ML estimates for possibly hypothetical materials.

ML-r²SCAN with HSE06's shift gives glassy (SiO2)0.864(Al2O3)0.085(B2O3)0.051 (remark: a learned potential made the glass; this method failed a lab check) a predicted optical gap E_opt from Tauc extrapolation of 7.32 eV.